Approximate values from a learned model

ML-DFT-r2SCAN gives CaPd2Si (space group P6222, No. 180) a ratio of bulk to shear moduli (K/G) of 3.0.
ML-DFT-r2SCAN gives K8Sn6GeCl4O12 (space group P-31c, No. 163) a ratio of bulk to shear moduli (K/G) of 1.9.
ML-DFT-r2SCAN gives CaPd2B (space group P63/mmc, No. 194) a ratio of bulk to shear moduli (K/G) of 2.6.
ML-DFT-r2SCAN predicts that CaCuPd (space group Imma, No. 74) has a ratio of bulk to shear moduli (K/G) of 2.4.
ML-DFT-r2SCAN gives Ag3Ir3Si2 (space group Fmmm, No. 69) a ratio of bulk to shear moduli (K/G) of 3.0.
ML-DFT-r2SCAN predicts that Y3UAg2BC (space group I-4, No. 82) has a ratio of bulk to shear moduli (K/G) of 2.1.
ML-DFT-r2SCAN predicts that Be2ScCr3Se8 (space group R-3m, No. 166) has a ratio of bulk to shear moduli (K/G) of 1.8.
ML-DFT-r2SCAN predicts that YPdRhSi2 (space group I-4m2) has a ratio of bulk to shear moduli (K/G) of 2.3.
ML-r²SCAN+rVV10 predicts that CuHg2ScTe4 (space group Pmn21, No. 31) has a ratio of bulk to shear moduli (K/G) of 3.2.
ML-DFT-r2SCAN gives BPt7 (space group I4/mmm, No. 139) a ratio of bulk to shear moduli (K/G) of 5.8.
ML-DFT-r2SCAN predicts that WRu2Ir (space group Cmcm) has a ratio of bulk to shear moduli (K/G) of 1.7.
ML-DFT-r2SCAN gives CaLa4Te5 (space group P4/mmm) a ratio of bulk to shear moduli (K/G) of 2.1.